Rough figures, taken from calculations and perturbed at random

crystal & symmetry & system & method & remark & result \\
\hline
wurtzite GaN & P63mc & As on N's site next to Ca on Ga's site & approximate HSE06 & As_N–Ca_Ga can rearrange into a lower defect & E$_{bind}$ (As$_{\mathrm{N}}^{0}$ + Ca$_{\mathrm{Ga}}^{-}$ -> (As$_{\mathrm{N}}$-Ca$_{\mathrm{Ga}}$)$^{-}$, > 0 is attractive) -0.73 eV \\
4H-SiC & - & complex formed by P replacing Si and a missing Si atom & approximate HSE06 & P_Si–v_Si can rearrange into a lower defect; v_Si can rearrange into a lower defect & E$_{bind}$ (P$_{\mathrm{Si}}^{+}$ + V$_{\mathrm{Si}}^{3-}$ -> (P$_{\mathrm{Si}}$-V$_{\mathrm{Si}}$)$^{2-}$, > 0 is attractive) 1.16 eV \\
Al$_2$O$_3$ & C2/m & Cl interstitial migration, θ-phase, 1+ charge state & approximate r²SCAN & - & E$_m$ along [0 1 0] 0.24 eV \\
baddeleyite-type HfO$_2$ & - & complex formed by C replacing O and Ta replacing Hf & approximate HSE06 & - & E$_{bind}$ (Fermi level at the conduction band minimum, > 0 is attractive) -0.29 eV \\
low quartz (SiO$_2$) & - & complex formed by C replacing Si and an O self-interstitial & approximate HSE06 & C_Si–O_i(-2) is lower with its parts further apart & transition level (0/2-) above E$_v$ 4.6 eV \\
monoclinic ZrO$_2$ & P2$_1$/c & complex formed by N replacing O and a H interstitial defect & approximate HSE06 & N_O–H_i(+6) may not be converged & E$_{bind}$ (Fermi level at the host's own trapped hole's level, > 0 is attractive) -0.74 eV \\
HfZrO4 & Pc & Sc on Hf's site next to a vacancy of O, an ordered alloy & approximate HSE06 & - & E$_{bind}$ (Sc$_{\mathrm{Hf}}^{-}$ + V$_{\mathrm{O}}^{-}$ -> (Sc$_{\mathrm{Hf}}$-V$_{\mathrm{O}}$)$^{2-}$, > 0 is attractive) -0.31 eV \\
wurtzite AlN & P63mc & Hf on Al's site next to a vacancy of N & approximate HSE06 & - & E$_{bind}$ (Fermi level in the middle of the gap, > 0 is attractive) -0.88 eV \\
MoS2 & P63/mmc & Cl migration by the interstitial mechanism, bulk 2H, charge +1 & approximate r²SCAN & - & migration energy barrier E$_m$ parallel to the (0 0 1) plane 0.17 eV \\
GeO2 & P3121 & He migration by the interstitial mechanism, α-quartz, charge 0 & approximate HSE06 & - & E$_m$ along [0 0 1] 0.13 eV \\
β-Ga$_2$O$_3$ & C2/m & complex formed by Cl replacing O and In replacing Ga & approximate HSE06 & - & E$_{bind}$ (Cl$_{\mathrm{O}}^{+}$ + In$_{\mathrm{Ga}}^{0}$ -> (Cl$_{\mathrm{O}}$-In$_{\mathrm{Ga}}$)$^{+}$, > 0 is attractive) -0.18 eV \\
ZnO & P6$_3$mc & Zr interstitial migration, wurtzite, 4+ charge state & approximate r²SCAN & In r2SCAN another form that isn't compact lies up to 0.4 eV below the one that the barrier counts from & migration energy barrier E$_m$ parallel to the (0 0 1) plane 0.98 eV \\
diamond cubic Si & Fd$\bar{3}$m & complex formed by a substitutional Pt atom and a substitutional Te atom & approximate HSE06 & - & E$_{bind}$ (Pt$_{\mathrm{Si}}^{0}$ + Te$_{\mathrm{Si}}^{2+}$ -> (Pt$_{\mathrm{Si}}$-Te$_{\mathrm{Si}}$)$^{2+}$, > 0 is attractive) 0.66 eV \\